# Estimates from a network trained on simulations (not simulated directly)

## Ce4ZrO10 (space group R-3m)
ML-r²SCAN+U results
effective mass of conduction electrons within the a–b plane: 12 m₀

## Cs2KFeH6 (space group P-3m1, No. 164)
ML-r2SCAN results
effective mass of conduction electrons within the a–b plane: 5 m₀

## RbSnSb (space group P6_3mc, No. 186)
ML-r²SCAN+rVV10 results
effective mass of conduction electrons within the a–b plane: 0.13 m₀

## Na3NdMn3O3(AsO4)3 (space group P6_3/m, No. 176)
ML-r²SCAN+U results
effective mass of conduction electrons within the a–b plane: 5 m₀

## Cs3MnCl5 (space group I4/mcm, No. 140)
ML-r²SCAN+U+rVV10 results
effective mass of conduction electrons within the a–b plane: 12 m₀

## RbThSe4 (space group P4/nbm, No. 125)
ML-r²SCAN+rVV10 results
effective mass of conduction electrons within the a–b plane: 0.5 m₀

## CsZn4Sb3O12 (space group R3)
ML-r2SCAN results
effective mass of conduction electrons within the a–b plane: 0.3 m₀

## Ce3PuO4Br4 (space group P4mm, No. 99)
ML-r²SCAN+U results
effective mass of conduction electrons within the a–b plane: 5 m₀

## Rb3V2Br9 (space group P6_3/mmc, No. 194)
ML-r²SCAN+U+rVV10 results
effective mass of conduction electrons within the a–b plane: 5 m₀

## Mg15CdO16 (space group P4/mmm)
ML-r2SCAN results
effective mass of conduction electrons within the a–b plane: 0.4 m₀

## Zn2CrO4 (space group P4_122, No. 91)
ML-r²SCAN+U results
effective mass of conduction electrons within the a–b plane: 8 m₀

## K2Ca2(CO3)3 (space group R3, No. 146)
ML-r2SCAN results
effective mass of conduction electrons within the a–b plane: 0.7 m₀

## HfN3 (space group I4/mcm)
ML-r2SCAN results
effective mass of conduction electrons within the a–b plane: 0.9 m₀

## RbMnFeBr6 (space group P312, No. 149)
ML-r²SCAN+U+rVV10 results
effective mass of conduction electrons within the a–b plane: 16 m₀

## RbHg2Br5 (space group I4_1/amd, No. 141)
ML-r²SCAN+rVV10 results
effective mass of conduction electrons within the a–b plane: 0.4 m₀

## NaCeMnWO6 (space group R3m, No. 160)
ML-r²SCAN+U results
effective mass of conduction electrons within the a–b plane: 4 m₀

## LaAgSbF (space group P4/nmm, No. 129)
ML-r2SCAN results
effective mass of conduction electrons within the a–b plane: 0.23 m₀

## CuLaTi(PO4)3 (space group R3c)
ML-r2SCAN results
effective mass of conduction electrons within the a–b plane: 19 m₀

## Lu2AlInSe6 (space group P63cm)
ML-r2SCAN results
effective mass of conduction electrons within the a–b plane: 0.4 m₀

## Mg2SnS4 (space group I-42m, No. 121)
ML-r2SCAN results
effective mass of conduction electrons within the a–b plane: 0.5 m₀

## manganese chloride (space group P-3m1, No. 164)
ML-r²SCAN+U+rVV10 results
effective mass of conduction electrons within the a–b plane: 1.5 m₀

## RbInThCl6 (space group P-31c, No. 163)
ML-r²SCAN+rVV10 results
effective mass of conduction electrons within the a–b plane: 30 m₀

## Ga2MoO6 (space group P4_2/mnm, No. 136)
ML-r2SCAN results
effective mass of conduction electrons within the a–b plane: 1.0 m₀

## CaPtCl6 (space group P-31c, No. 163)
ML-r2SCAN results
effective mass of conduction electrons within the a–b plane: 7 m₀